Estimates for ideal, clean interfaces

Task: estimate the estimated r2SCAN+rVV10 result for the rhombohedral As(0001)/hexagonal Zr<sub>5</sub>Al<sub>3</sub>C(10-11) interface.
Answer: work of separation 2.42 J/m²

Q: What does estimated r2SCAN+rVV10 give for the monoclinic ZrO<sub>2</sub>(11-1)/cubic RbBr(100) interface?
A: The work of separation is 0.43 J/m².

Task: estimate the estimated r2SCAN+rVV10 result for the cubic BaSnO<sub>3</sub>(100)/orthorhombic ThS<sub>2</sub>(100) interface.
Answer: work of separation 1.42 J/m²

Q: What does estimated r2SCAN+rVV10 give for Fd-3m Gd2Sn2O7(110) on P4/nmm LaOF(100)?
A: The work of separation is 0.92 J/m².

Task: estimate the estimated r2SCAN+rVV10 result for the rhombohedral ZnTiO<sub>3</sub>(10-14)/orthorhombic YAlO<sub>3</sub>(100) interface.
Answer: work of separation 2.32 J/m²

Task: estimate the estimated r2SCAN+rVV10 result for Pm-3m Cu3Au(111) on I4/mmm WSi2(001).
Answer: work of separation 3.06 J/m²

Q: What does estimated r2SCAN+rVV10 give for P63/mmc Pt2B(0001) on Pnma CaH2(001) (remark: this method failed a lab check: work of separation)?
A: The work of separation is 1.88 J/m².

Q: What does estimated r2SCAN+rVV10 give for I-4 Zr3Te(100) on Fd-3m Si(110) (remark: this method failed a lab check: work of separation)?
A: The work of separation is 3.14 J/m².

Task: estimate the estimated r2SCAN+rVV10 result for the hexagonal BeO(11-20)/rhombohedral NaHF<sub>2</sub>(11-20) interface.
Answer: work of separation 0.77 J/m²

Task: estimate the estimated r2SCAN+rVV10 result for the TiSi<sub>2</sub>(111) (Fddd)/WC-type ZrTe(11-20) interface.
Answer: work of separation 1.7 J/m²

Task: estimate the estimated r2SCAN+rVV10 result for the cubic ScNiSb(110)/tetragonal ThOS(001) interface.
Answer: work of separation 0.92 J/m²

Q: What does estimated r2SCAN+rVV10 give for the fcc Cu(111)/rhombohedral Y<sub>6</sub>WO<sub>12</sub>(10-11) interface (remark: this method failed a lab check: work of separation)?
A: The work of separation is 1.21 J/m².

Task: estimate the estimated r2SCAN+rVV10 result for the Pt<sub>3</sub>Sn(111)–MoSi-terminated Mo<sub>3</sub>Si(001) interface (remark: this method has passed no lab check, and failed one on pairs that react).
Answer: work of separation 3.73 J/m²

Q: What does estimated r2SCAN+rVV10 give for the brownmillerite Ca<sub>2</sub>Al<sub>2</sub>O<sub>5</sub>(010)/cubic antiperovskite K<sub>3</sub>OI(110) interface?
A: The work of separation is 0.87 J/m².

Task: estimate the estimated r2SCAN+rVV10 result for the cubic YP(100)/NaCl-type InTe(100) interface.
Answer: work of separation 0.64 J/m²

Q: What does estimated r2SCAN+rVV10 give for the cubic AlAs(100)/defect chalcopyrite ZnAl<sub>2</sub>Se<sub>4</sub>(001) interface?
A: The work of separation is 2.07 J/m².

Task: estimate the estimated r2SCAN+rVV10 result for Fm-3m HfB12(100) on F-43m AlP(100) (remark: this method failed a lab check: work of separation).
Answer: work of separation 2.48 J/m²

Task: estimate the estimated r2SCAN+rVV10 result for Fm-3m LaTe(100) on Pm-3m PrCd(110).
Answer: work of separation 1.12 J/m²

Q: What does estimated r2SCAN+rVV10 give for P4/nmm ThOS(001) on Fm-3m NaCl(100)?
A: The work of separation is 0.61 J/m².

Q: What does estimated r2SCAN+rVV10 give for the orthorhombic NiGe(001)/hexagonal Mo<sub>2</sub>GaC(10-12) interface?
A: The work of separation is 2.7 J/m².

Q: What does estimated r2SCAN+rVV10 give for the tetragonal Cu<sub>2</sub>ZnSnSe<sub>4</sub>(100)/cubic KMgF<sub>3</sub>(100) interface?
A: The work of separation is 0.23 J/m².

Task: estimate the estimated r2SCAN+rVV10 result for the P-AuBr(001)/tetragonal Cu<sub>2</sub>CdGeSe<sub>4</sub>(001) interface.
Answer: work of separation 0.31 J/m²

Q: What does estimated r2SCAN+rVV10 give for the face-centered cubic Pt(110)/orthorhombic ZrGeTe<sub>4</sub>(010) interface (remark: this method failed a lab check: work of separation)?
A: The work of separation is 1.98 J/m².

Task: estimate the estimated r2SCAN+rVV10 result for the cubic ZnS(111)B/rhombohedral Sb<sub>2</sub>Te<sub>2</sub>Se(0001) interface.
Answer: work of separation 0.36 J/m²